These calculated values have been blurred a little, so none is exact

Crystal  Space group  Case  Theory  Result
wurtzite GaN  P63mc  Ca at a site normally held by Ga in the first coordination shell of a single S atom replacing N  approximate HSE06  neutral-state association energy 3.11 eV
fluorite CaF2  -  O_F-V_F complex  approximate HSE06  association energy for O_F(0) + v_F(+1) → O_F–v_F(+1) 0.24 eV
cubic diamond (C)  -  Si substituting for C beside an Al atom occupying a C site  approximate HSE06  binding energy at E_F = mid-gap -3.2 eV
monoclinic HfO2  -  In on Hf's site next to In on Hf's site  approximate HSE06  defect-pair binding energy for In_Hf(0) + In_Hf(0) → In_Hf–In_Hf(0) 1.59 eV